# Output of a DFT surrogate for known or invented materials (not simulated directly)

YMgAuO$_{3}$ (C2/m, monoclinic) was studied in ML-DFT (r2SCAN), where its mean electron mass equals 0.56 m_e. Within ML-r²SCAN+U+rVV10, MnAlBO$_{4}$ (Pnma, orthorhombic) is found to have a mean electron mass of 0.53 m_e. Ba$_{6}$Sc$_{3}$Nb$_{3}$Fe$_{2}$O$_{21}$ (I$\bar{4}$, tetragonal) was studied in ML-r²SCAN+U, where its mean electron mass equals 3.1 m_e. Within ML-r²SCAN+rVV10, Tl$_{3}$ZnO(SH)S$_{3}$ (Pmn2$_{1}$, orthorhombic) is found to have a mean electron mass of 0.29 m_e. Within ML-DFT (r2SCAN), CoTiO$_{3}$ (cobalt metatitanate) (R32, rhombohedral) is found to have a mean electron mass of 4.1 m_e. Within ML-DFT (r2SCAN), Zr2TaNbBi2O12 (P21/c) is found to have a mean electron mass of 1.36 m_e. Tl3In(BO3)2 (P21/c) was studied in ML-DFT (r2SCAN), where its mean electron mass equals 0.67 m_e. Within ML-HSE06 with spin-orbit coupling where it matters, over all directions, PbY$_{2}$Si$_{2}$S$_{8}$ (Cc, monoclinic) is found to have a mean electron mass of 1.61 m_e. Within ML-DFT (r2SCAN), BaZr$_{3}$Cd$_{2}$Te$_{3}$O$_{18}$ (Cm, monoclinic) is found to have a mean electron mass of 0.53 m_e. Within ML-r²SCAN+U, NiGa$_{3}$V$_{4}$O$_{16}$ (P$\bar{1}$, triclinic) is found to have a mean electron mass of 12.5 m_e. Within ML-DFT (r2SCAN), Sr2IrPaO6 (C2/m) is found to have a mean electron mass of 4.0 m_e. Within ML-r²SCAN+rVV10, C8H10Br4O5 (P-1) is found to have a mean electron mass of 6.6 m_e.